Estimates, from a fitted model

# ML-estimated energy gap [eV]; ML-estimated formation energy [eV/atom]; ML-estimated modulus of compression [GPa]; ML-estimated static relative permittivity; ML-estimated Young's modulus [GPa]
Tl2Pt0.32Pd1.68O7 1.23 -0.67 177 18.9 141
Cd3STe2 1.51 -0.58 48.5 10.2 42.4
Cd0.84Sn0.16Se 1.68 -0.61 48.2 17.0 46.5
Si0.19TeIn0.81 0.61 -0.32 25.6 26.0 30.7
LaPTe2O8 (space group C2/m) 4.52 -2.22 58 14.1 77
Sr3ZnPdO6 2.36 -2.27 127 12.4 151
LuAl0.03In2.97S6 1.44 -1.12 71 19.9 70
YP2O4Cl 4.55 -2.42 32.5 8.8 49.6